Output of a DFT surrogate for known or invented materials

Calculations on Ag2SiS3 (001)/Ca2Ge (001) with ML-r²SCAN+rVV10 with HSE06 band edges yield a valence offset (film less substrate) of -2.18 eV.

With ML-r²SCAN+rVV10, we obtain for Mg2Ga2Se3S2 (P-3m1) an estimated band gap of 1.39 eV.

With ML-r²SCAN and r²SCAN+rVV10, we obtain for La2GeI2 (R-3m) a static dielectric constant of 25.9.

Calculations on SrFe2I8 (C2/m) with ML-r²SCAN+U+rVV10 yield a hole mass of 2.57 m_e.